Estimated by a model fitted to DFT

At the ML-predicted r2SCAN+rVV10 level, Sr2Ta2O7(010) [Cmcm] covered by SiC2N4(110) [Pn-3m] shows a work of separation of 0.33 J/m².
According to ML-predicted r2SCAN+rVV10, Mo2N(101) [I41/amd] covered by Mo(100) [Im-3m] has a work of separation of 5.46 J/m².